Rough figures, taken from calculations and perturbed at random.

We consider an O_As-H_i pair in aluminum arsenide (AlAs), for which the approximate HSE association energy (Fermi level at the conduction band minimum, positive means attraction) is 0.1 eV.
The approximate HSE energy difference, interstitial in the Si interior minus principal interface site for the chlorine interstitial defect at the interface formed by Si0.75Ge0.25 on the (001) face of silicon (impurity sheet density 1.69×10¹⁴ cm⁻²) (remark: the alloy is an ordered stand-in) is 0.0 eV.
Approximate r²SCAN puts the maximum E_saddle among steps that move the dopant for Au-vacancy-assisted migration of Au-site Zn in gold (Au) at about 0.61 eV.
If you need the segregation energy from bulk In0.25Ga0.75As for Te in place of As at the interface of In0.25Ga0.75As on GaAs(001) (1.56×10¹⁴ per cm²), approximate r²SCAN gives about 0.0 eV.
For an atom of arsenic inserted among 1 Ni and 6 Si neighbours in a void of the amorphous Ni0.50Si0.50 contact film on Si (sample no. 3, site no. 2), the n-SBH change expected from approximate HSE06 with spin–orbit coupling is -0.3 eV.
The short answer is that the approximate HSE segregation energy from bulk In0.5Al0.5As for Bi_As at the In0.5Al0.5As/In0.5Ga0.5As(001) interface (impurity sheet density 1.44×10¹⁴ cm⁻²) is about -0.14 eV.
Within the approximate r²SCAN approximation, the energy change on moving the impurity from bulk silicon to the interface for the Cu interstitial at the interface between Ge and the Si(111) substrate (impurity sheet density 1.95×10¹⁴ cm⁻²) (remark: another sort of site lies lower) takes the value about -0.1 eV.
The ΔG_seg (bulk → GB) obtained with approximate r²SCAN for Co with Pb in solid solution (500 K) is about -1.28 eV.
For a Cl_S-V_Zn pair in sphalerite (zinc(II) sulfide) (remark: the host may rearrange around Cl_S–v_Zn(+1)), the approximate r²SCAN association energy (Cl_S[+1] + V_Zn[0] -> (Cl_S-V_Zn)[+1], positive means attraction) is 0.52 eV.
Modelling Y on Zr's site next to interstitial F in monoclinic ZrO2 (P21/c) (remark: Y_Zr–F_i can rearrange into a lower defect; F_i can rearrange into a lower defect) with approximate HSE, one finds that the association energy (Fermi level at the conduction band minimum, positive means attraction) is 0.12 eV.
Within the approximate dielectric-dependent hybrid with spin–orbit coupling approximation, the conduction band offset E_c(La0.5Bi0.5Ga0.75Sc0.25O3) − E_c(SrSn0.25Ti0.75O3) for SrSn0.25Ti0.75O3/La0.5Bi0.5Ga0.75Sc0.25O3 on NdGaO3(001) (remark: this method failed a lab check: barrier for electrons) takes the value about 0.95 eV.
